Properties predicted by machine learning for materials that may not exist (not simulated directly):

When a-HfSiO<sub>4</sub> with an AlTi metal gate, with 2 interfacial O atoms per nm² is calculated with ML-r2SCAN (remark: a learned potential made the glass), the unrelaxed interfacial separation energy per unit area is 1.8 J m⁻².

We ran ML-r2SCAN on a-Al<sub>2</sub>O<sub>3</sub> with a crystalline Ti<sub>3</sub>ZrC<sub>4</sub> metal gate, with 2 interfacial O atoms per nm² (remark: a learned potential made the glass) and found that its unrelaxed interfacial separation energy per unit area is 3.3 J m⁻².

We ran ML-r2SCAN on a-HfO<sub>2</sub> with an Y<sub>3</sub>Au metal gate (remark: a learned potential made the glass) and found that its unrelaxed interfacial separation energy per unit area is 3.7 J m⁻².

We ran ML-r2SCAN on largely disordered Ca on amorphous Al2O3 with 7 O/nm² between them (remark: a learned potential made the glass) and found that its unrelaxed interfacial separation energy per unit area is 2.5 J m⁻².

We ran ML-r2SCAN on a-ZrO<sub>2</sub> with a largely disordered NiLa metal gate (remark: a learned potential made the glass) and found that its unrelaxed interfacial separation energy per unit area is 3.9 J m⁻².

We ran ML-r2SCAN on a-HfO<sub>2</sub> with a largely disordered Tl metal gate (remark: a learned potential made the glass) and found that its unrelaxed interfacial separation energy per unit area is 0.3 J m⁻².

When largely disordered VAu on amorphous Al2O3 with 2 O/nm² between them is calculated with ML-r2SCAN (remark: a learned potential made the glass), the unrelaxed interfacial separation energy per unit area is 2.0 J m⁻².

We ran ML-r2SCAN on a-HfO<sub>2</sub> with a crystalline W<sub>3</sub>CuC<sub>4</sub> metal gate (remark: a learned potential made the glass) and found that its unrelaxed interfacial separation energy per unit area is 1.5 J m⁻².

We ran ML-r2SCAN on a-ZrO<sub>2</sub> with a crystalline HfWC<sub>2</sub> metal gate, with 4.5 interfacial O atoms per nm² (remark: a learned potential made the glass) and found that its unrelaxed interfacial separation energy per unit area is 3.7 J m⁻².

We ran ML-r2SCAN on Ti3Nb on amorphous Al2O3 (remark: a learned potential made the glass) and found that its unrelaxed interfacial separation energy per unit area is 3.9 J m⁻².

When a-HfO<sub>2</sub> with a Co<sub>3</sub>Ru metal gate is calculated with ML-r2SCAN (remark: a learned potential made the glass), the unrelaxed interfacial separation energy per unit area is 2.1 J m⁻².

When a-SiO<sub>2</sub> with a crystalline CrPt metal gate is calculated with ML-r2SCAN (remark: a learned potential made the glass), the unrelaxed interfacial separation energy per unit area is 1.3 J m⁻².

We ran ML-r2SCAN on V3Ba on amorphous Al2O3 with 2 O/nm² between them (remark: a learned potential made the glass) and found that its unrelaxed interfacial separation energy per unit area is 2.2 J m⁻².

We ran ML-r2SCAN on a-HfSiO<sub>4</sub> with a crystalline Ta<sub>3</sub>NbC<sub>4</sub> metal gate (remark: a learned potential made the glass) and found that its unrelaxed interfacial separation energy per unit area is 1.2 J m⁻².

We ran ML-r2SCAN on a-HfSiO<sub>4</sub> with a Hf<sub>3</sub>Pd metal gate (remark: a learned potential made the glass) and found that its unrelaxed interfacial separation energy per unit area is 2.8 J m⁻².

We ran ML-r2SCAN on a-HfO<sub>2</sub> with a Sb<sub>3</sub>Y metal gate, with 4.5 interfacial O atoms per nm² (remark: a learned potential made the glass) and found that its unrelaxed interfacial separation energy per unit area is 3.1 J m⁻².